Surrogate-model predictions

When a calcium chromate (110)/Na₃OCl(100) junction is calculated with ML-predicted r2SCAN+rVV10, the ideal work of separation is 0.82 J/m2.
When Pnnm Pd2B(010) on Pnma SrNbO3(100) is calculated with ML-predicted r2SCAN+rVV10, the ideal work of separation is 2.21 J/m2.
When P63/m Ti3Se4(10-10) on P-3m1 Li2CeP2(0001) is calculated with ML-predicted r2SCAN+rVV10 (remark: this method failed a lab check: work of separation), the ideal work of separation is 1 J/m2.
When a cobalt monogermanide (100)/titanium digermanide (111) junction is calculated with ML-predicted r2SCAN+rVV10, the ideal work of separation is 2.65 J/m2.